Surrogate-model predictions

Cmcm SnSe(111)/R3̄m Tl₂O(0001) interface / ML-estimated r²SCAN+rVV10 / work of separation: 0.38 J/m²